Surrogate-model predictions

Q: What does estimated r2SCAN+rVV10 give for Fm-3m NiSi2(110) on Pm-3m PdCu3(100)?
A: The ideal work of separation (W_sep) is 3.18 J/m^2.

Task: estimate the estimated r2SCAN+rVV10 result for a film of Fe3C(110) [Pnma] on CaMg2Sb2(0001) [P-3m1] (remark: this method failed a lab check: work of separation).
Answer: ideal work of separation (W_sep) 1.64 J/m^2

Q: What does estimated r2SCAN+rVV10 give for a film of Au(111) [Fm-3m] on Zr3AlN(010) [Cmcm]?
A: The ideal work of separation (W_sep) is 4 J/m^2.

Q: What does estimated r2SCAN+rVV10 give for a film of Zr(10-10) [P63/mmc] on BaBr2(001) [Pnma] (remark: this method failed a lab check: work of separation)?
A: The ideal work of separation (W_sep) is 0.97 J/m^2.